Estimated by a model fitted to DFT

hafnium(IV) oxide (Pca2₁, orthorhombic), Mg-for-Hf substitution next to a Lu-for-Hf substitution | estimated DFT-HSE06 | association energy (Fermi level at the host's own trapped hole's level, positive means attraction): 0.77 eV
beta-gallium sesquioxide, Zn-for-Ga substitution next to a Ta-for-Ga substitution | ML-estimated DFT-HSE06 | association energy ((Ta_Ga-Zn_Ga)⁰ formed from Ta_Ga⁺¹ + Zn_Ga⁻¹, positive means attraction): 0.56 eV
wurtzite gallium mononitride (P6₃mc, hexagonal), Cl-for-N substitution next to an As-for-Ga substitution | ML-DFT-HSE06 | association energy ((As_Ga-Cl_N)⁺² formed from As_Ga⁰ + Cl_N⁺², positive means attraction): 0.9 eV
3C-SiC (F-43m), Au on C's site next to interstitial O | ML-predicted DFT-HSE06 | association energy ((Au_C-Oᵢ)⁻² formed from Au_C⁻² + Oᵢ⁰, positive means attraction): 0.71 eV
HfZrO4 (Pc), Ge on Hf's site next to Y on Hf's site, an ordered alloy | surrogate DFT-HSE06 | association energy ((Ge_Hf-Y_Hf)⁻³ formed from Ge_Hf⁻² + Y_Hf⁻¹, positive means attraction): -0.18 eV
monoclinic ZrO2 (P21/c), In on Zr's site next to interstitial Mn | ML-predicted DFT-HSE06 | association energy ((In_Zr-Mnᵢ)⁺² formed from In_Zr⁻¹ + Mnᵢ⁺³, positive means attraction): 1.05 eV
bixbyite In2O3 (Ia-3), Lu on In's site next to a vacancy of In | ML-estimated DFT-HSE06 | association energy (Fermi level at the host's own trapped hole's level, positive means attraction): 0.27 eV
diamond cubic elemental silicon, vanadium interstitial next to C at a substitutional site | ML-predicted DFT-HSE06 | association energy (E_F at the VBM, positive means attraction): -0.03 eV
α-aluminum(III) oxide (R3̄c, rhombohedral), Zn-for-Al substitution next to a Li-for-Al substitution | surrogate DFT-HSE06 | association energy (neutral pair from neutral constituents, positive means attraction): 0.54 eV
B4 zinc monoxide, H interstitial next to a Cu interstitial | ML-predicted DFT-HSE06 | association energy (E_F at the VBM, positive means attraction): -0.9 eV
rhombohedral perovskite lanthanum aluminium oxide, Nb-for-La substitution next to a F-for-O substitution | ML-estimated DFT-HSE06 | association energy ((F_O-Nb_La)⁺¹ formed from F_O⁺¹ + Nb_La⁰, positive means attraction): 0.15 eV
zinc-blende gallium monophosphide (F4̄3m, cubic), Ge-for-Ga substitution next to a F-for-P substitution | surrogate DFT-HSE06 | association energy ((F_P-Ge_Ga)⁺² formed from F_P⁺¹ + Ge_Ga⁺¹, positive means attraction): -0.04 eV
rutile germanium(IV) oxide (P4₂/mnm, tetragonal), Li-for-Ge substitution next to a Be-for-Ge substitution | ML-DFT-HSE06 | association energy (neutral pair from neutral constituents, positive means attraction): 1.66 eV
zinc-blende gallium monoarsenide (F4̄3m, cubic), H interstitial next to a Ca-for-Ga substitution | estimated DFT-HSE06 | association energy (E_F at the VBM, positive means attraction): 0.79 eV
wurtzite beryllium monoxide (P6₃mc, hexagonal), Fe interstitial next to a Ta-for-Be substitution | ML-DFT-HSE06 | association energy (E_F at the VBM, positive means attraction): -4.65 eV
low quartz (silicon(IV) oxide), N interstitial next to a missing Si atom | ML-estimated DFT-HSE06 | association energy (E_F at the VBM, positive means attraction): 4.36 eV
zinc-blende indium monophosphide (F4̄3m, cubic), H interstitial next to a Hf-for-In substitution | ML-predicted DFT-HSE06 | association energy ((Hf_In-Hᵢ)⁰ formed from Hf_In⁺¹ + Hᵢ⁻¹, positive means attraction): 0.78 eV